Rough figures, taken from calculations and perturbed at random.

The approximate DFT (r2SCAN) functional places the shift of the band offsets (Al0.25Ga0.75N less GaN) for the Al<sub>0.25</sub>Ga<sub>0.75</sub>N/GaN(0001) heterostructure with an interfacial N atom replaced by As (2.85×10¹⁴ per cm²) at about -0.20 eV.
For Sb incorporated on As or P sites at the In<sub>0.5</sub>Ga<sub>0.5</sub>As/InP(001) heterojunction interface (1.43×10¹⁴ per cm²), the approximate DFT (r2SCAN) shift of the band offsets (In0.5Ga0.5As less InP) is 0.03 eV.
Modelling Sn in place of Ge or Si at the interface of Ge on Si0.25Ge0.75(001) (0.79×10¹⁴ per cm²) (remark: the alloy is an ordered stand-in) with approximate DFT (r2SCAN), one finds that the shift of the band offsets (Ge less Si0.25Ge0.75) is -0.01 eV.
According to approximate DFT (r2SCAN), the shift of the band offsets (InAs less GaSb) for the InAs/GaSb(001) heterostructure with an interfacial Sb atom replaced by N (1.33×10¹⁴ per cm²) equals about 0.10 eV.
